formula	space group	theory	result
Cs3Rb3Li2Ta4O14	Fdd2	ML-r2SCAN meta-GGA	high-frequency dielectric constant 2.78
lanthanum oxyselenide (La<sub>2</sub>O<sub>2</sub>Se)	No. 164	ML-HSE06 hybrid DFT	high-frequency dielectric constant 4.94
CsTiSiAgF10	C2/c	ML-r2SCAN meta-GGA	high-frequency dielectric constant 2.28
Al3PbS3Cl3O14	P2/m	ML-r2SCAN+U	high-frequency dielectric constant 2.89
Ca<sub>2</sub>GaInS<sub>5</sub>	No. 36	ML-HSE06 hybrid DFT	high-frequency dielectric constant 5.58
La<sub>2</sub>O<sub>5</sub>Sn	No. 14	ML-r2SCAN and HSE06	high-frequency dielectric constant 3.85
CALYO (CaYAlO<sub>4</sub>)	No. 62	ML-r2SCAN meta-GGA	r2SCAN-calculated ε<sub>inf</sub> 3.23
FeO<sub>3</sub>Sr<sub>2</sub>	No. 71	ML-HSE06 hybrid DFT	high-frequency dielectric constant 4.13